Provenance: each value below was estimated by a machine-learned model emulating the named method, and none was calculated or measured. Some random noise has been added.

Using ML-predicted r2SCAN, we find that the solute segregation energy (energy with the dopant at its preferred interface site less that with it in the semiconductor) for Au on Ge(001) with a single Ag interstitial at the interface (remark: an idealized interface) is about -2.54 eV.
Entry for Sc2O3 with Cl occupying one O site sitting right next to Nb at an interstitial site: ML-predicted HSE06 pair stabilization energy (energy saved by combining two neutral defects into a neutral complex) = -0.7 eV.
If ML-predicted r2SCAN is used for C on the Si sublattice at the interface of Si(110) with an overlayer of Mo3Ge (remark: an idealized interface), the resulting dopant segregation energy (best interface site relative to the semiconductor interior, negative if the interface is preferred) is about -0.3 eV.
[ML-predicted r2SCAN] The dopant segregation energy for the Te_Ge substitutional defect at the interface of Ge(110) with an overlayer of La (remark: an idealized interface) is -3.1 eV.
Question: For the 1NN complex of Hf on the Ge sublattice with an extra Li atom between lattice sites in germanium (remark: all defects neutral), what is the binding energy in ML-predicted HSE06? Answer: 0.8 eV.
Method: ML-predicted HSE06; property: binding energy (separated minus paired, all defects neutral); structure: Al at a site normally held by W directly beside an added Pd atom on top of the layer in monolayer WSe2; value: about 2.3 eV.
Property: segregation energy (final minus initial energy as the dopant leaves the semiconductor interior for the best interface site); system: substitutional Mg on the Ge site at the interface between ErSi and Ge(110) (remark: an idealized interface); ML-predicted r2SCAN value: -1.3 eV.
As for a single Li interstitial at an interface site in the V2C/Si(001) stack (remark: an idealized interface), the interface segregation energy (lowest-energy interface site minus semiconductor bulk site) with ML-predicted r2SCAN comes out at -0.58 eV.
